Estimates, from a fitted model

compound | ML-estimated heat conductivity [W/(m K)]
half-Heusler BiNiZr is 14.0
AlLiS₂ is 10.4
Y₀.₂Zr₀.₉₂Sb₀.₉Ir₀.₉₈ is 3.57
Ag₂O₇Te₂ is 3.29
Y₀.₉₉Eu₀.₀₁SBr [P4/nmm, no. 129] is 2.42
NiO₄Rh₂ is 7.5
CdLi₃P₃Sn is 2.85
Au₅F₂₁Sc₂ is 1.28
N0.6I0.4Br3 is 0.73
CCrP is 17.8
CuSbSe₄Ta is 1.04
Ge₂Na₂Te₈Zn₃ is 0.94
Ge₀.₆Co₀.₄ is 11.1
Nb₀.₉₉Bi₀.₀₁ is 41.3
CaGa₂Se₆Si [R3, no. 146] is 0.81
AsKLi₂ [Pmmn, no. 59] is 3.08
K(NiSb3)4 is 11.3
RbK4.92Na0.08Te3 [P42/mnm] is 1.28
CsLi4Se3 is 1.52
Rb3Sc10Se3S12 is 2.35
NaO₆SmTi₂ [R-3c, no. 167] is 2.12
SrMn13 is 3.59
Mn2SrTeO6 is 2.36
AsO₄Sc is 9.3
Br₃NaTl₂ is 0.358
Y0.99Fe0.01VO4 is 9.8
Rb5Eu3Zn3Se4O18 is 1.86
HfB6 is 40.6
Ca₂Zn(NO₄)₂·2H₂O is 1.20
BeGeP₂ is 56
KNa3Se2 is 2.63
Cu₃Ni₀.₇₉₁₂NPd₀.₁₉₇₈ [Pm-3m, no. 221] is 6.8